compound, functional, remark, CBO (second layer relative to the first layer) [eV]
junction between K₀.₅Ag₀.₅TaO₃ and K₀.₅Na₀.₅Ta₀.₅Nb₀.₅O₃ on a (001) KTaO₃ substrate, an ML model of a dielectric-dependent hybrid with spin–orbit coupling, this method failed a lab check, -0.36
junction between Na₀.₅Ag₀.₅NbO₃ and KNbO₃ on a (001) Sr₀.₅Pb₀.₅ZrO₃ substrate, an ML model of a dielectric-dependent hybrid with spin–orbit coupling, this method failed a lab check, -0.14
junction between β-Al₀.₇₅Ga₁.₂₅O₃ and β-AlIn₀.₅Ga₀.₅O₃ on a (010) β-In₀.₂₅Ga₁.₇₅O₃ substrate, an ML model of a dielectric-dependent hybrid with spin–orbit coupling, this method failed a lab check, -0.61
junction between Ba₀.₅Pb₀.₅Hf₀.₇₅Ti₀.₂₅O₃ and PbZrO₃ on a (001) BaSn₀.₂₅Ge₀.₇₅O₃ substrate, an ML model of a dielectric-dependent hybrid with spin–orbit coupling, this method failed a lab check, -0.11
junction between CaSnO₃ and SrGeO₃ on a (001) La₀.₅Y₀.₅ScO₃ substrate, an ML model of a dielectric-dependent hybrid with spin–orbit coupling, this method failed a lab check, -1.77
CaSn0.25Ti0.75O3/KNbO3 on PbSnO3(001), an ML model of a dielectric-dependent hybrid with spin–orbit coupling, this method failed a lab check, -0.78
junction between β-Ga₂O₃ and β-Al₁.₅Ga₀.₅O₃ on a (010) β-In₀.₅Ga₁.₅O₃ substrate, an ML model of a dielectric-dependent hybrid with spin–orbit coupling, this method failed a lab check, 1.34
junction between β-Al₁.₅Ga₀.₅O₃ and β-AlIn₀.₂₅Ga₀.₇₅O₃ on a (−201) β-Al₁.₅Ga₀.₅O₃ substrate, an ML model of a dielectric-dependent hybrid with spin–orbit coupling, this method failed a lab check, -0.73
BiAl0.5Lu0.5O3/SrTiO3 on Sr0.5Pb0.5TiO3(001), an ML model of a dielectric-dependent hybrid with spin–orbit coupling, this method failed a lab check, -0.41
junction between Sr₀.₅Pb₀.₅ZrO₃ and KTaO₃ on a (001) SrHf₀.₂₅Ti₀.₇₅O₃ substrate, an ML model of a dielectric-dependent hybrid with spin–orbit coupling, this method failed a lab check, -1.40
LaGaO3/PbZrO3 on BaSnO3(001), an ML model of a dielectric-dependent hybrid with spin–orbit coupling, this method failed a lab check, -0.81
β-In0.5Ga1.5O3/β-Al1.25In0.5Ga0.25O3 on β-Al0.5Ga1.5O3(010), an ML model of a dielectric-dependent hybrid with spin–orbit coupling, this method failed a lab check, 0.92